These calculated values have been blurred a little, so none is exact

[approximate HSE06] α-Al2O3, 1NN complex of the O vacancy with the Mg_Al substitutional defect: binding energy associated with Mg_Al(-1) + v_O(+1) → Mg_Al–v_O(0) = 0.81 eV
[approximate HSE06] wurtzite GaN (P63mc), nearest-neighbour configuration of C at a site normally held by N and the Ga monovacancy (remark: C_N–v_Ga(0) can rearrange into a lower defect; C_N–v_Ga can rearrange into a lower defect): binding energy (positive if they attract) (between neutral defects) = 2.58 eV
[approximate HSE06] zinc-blende GaAs, silicon replacing a gallium atom next to a missing arsenic atom (remark: Si_Ga–v_As can rearrange into a lower defect; v_As can rearrange into a lower defect): binding energy (positive if they attract) (between neutral defects) = 2.06 eV
[approximate HSE06] alpha-quartz GeO2 (P3121), Si in place of one Ge atom paired with an Y atom occupying a Ge site (remark: Si_Ge–Y_Ge can rearrange into a lower defect; Y_Ge can rearrange into a lower defect): complex binding energy, Si_Ge(0) + Y_Ge(0) → Si_Ge–Y_Ge(0) = 0.26 eV
[approximate HSE06] c-In2O3, first-neighbour pair formed by substitutional N on the O site and the Sn-on-In substitution: complex binding energy for total charge 0 = 0.69 eV
[approximate HSE06] ferroelectric orthorhombic HfO2, complex of Ta substituting for Hf and a H interstitial: binding energy (positive if they attract) (Ta_Hf(-2) + H_i(-1) → Ta_Hf–H_i(-3)) = 0.14 eV
[approximate HSE06] wurtzite AlN (P63mc), complex of substitutional silicon on the aluminum sublattice and a silicon atom occupying an aluminum site: binding energy (positive if they attract) (between neutral defects) = 1.21 eV
[approximate HSE06] 4H-SiC (P63mc), F on C's site next to a vacancy of Si (remark: v_Si can rearrange into a lower defect): binding energy (positive if they attract) (F_C(+1) + v_Si(-2) → F_C–v_Si(-1)) = 4.28 eV
[approximate HSE06] bixbyite Y2O3, Al at a site normally held by Y and the O interstitial side by side: energy gain upon Al_Y(0) + O_i(0) → Al_Y–O_i(0) = 0.97 eV
[approximate HSE06] β-Si3N4, nearest-neighbour configuration of an empty Si lattice site and interstitial O (remark: v_Si–O_i(-4) may not be converged; v_Si–O_i can rearrange into a lower defect; v_Si can rearrange into a lower defect; the host may rearrange around O_i(-2)): binding energy for v_Si(-2) + O_i(-2) → v_Si–O_i(-4) = 0.47 eV
[approximate HSE06] silicon, Bi_Si-Pt_Si complex: binding energy of the neutral pair = 0.67 eV
[approximate HSE06] monoclinic ZrO2 (P21/c), C_O substitution next to a Ti atom occupying a Zr site: binding energy for all-neutral constituents = 0.66 eV
[approximate HSE06] β-Ga2O3, Li in place of one Ga atom paired with substitutional Zr on the Ga sublattice: stabilization energy of the pair in Li_Ga(-2) + Zr_Ga(+1) → Li_Ga–Zr_Ga(-1) = 1.19 eV
[approximate HSE06] bulk 2H-MoS2, complex of a Ta atom occupying a Mo site and a H interstitial: charge-neutral pair binding energy = 1.58 eV
[approximate HSE06] HfZrO4 (Pc), one Mg atom in place of a host Hf atom next to Ti at a site normally held by Hf, an ordered alloy (remark: the host may rearrange around Mg_Hf–Ti_Hf(+1); the host may rearrange around Mg_Hf(+1); a lower state of Mg_Hf(+1) may be missing): stabilization energy of the pair in Mg_Hf(+1) + Ti_Hf(0) → Mg_Hf–Ti_Hf(+1) = 0.37 eV
[approximate HSE06] zinc-blende BAs, C on As's site next to C on As's site: binding energy of the -2 complex = -0.29 eV
[approximate HSE06] alpha-quartz SiO2, aluminum replacing a silicon atom next to hafnium replacing a silicon atom: E_B (neutral) = 0.56 eV
[approximate HSE06] sphalerite (ZnS), Cl on S's site next to a vacancy of S (remark: the host may rearrange around Cl_S–v_S(0)): binding energy, neutral complex from neutral partners = 1.25 eV
[approximate HSE06] diamond, substitutional Be on the C sublattice paired with substitutional Ge on the C sublattice: binding energy (positive if they attract) (between neutral defects) = 2.89 eV
[approximate HSE06] hexagonal La2O3 (P-3m1), nearest-neighbour configuration of Sr occupying one La site and a single Sr atom replacing La (remark: the host may rearrange around Sr_La–Sr_La(0)): stabilization energy of the pair in Sr_La(0) + Sr_La(0) → Sr_La–Sr_La(0) = 1.6 eV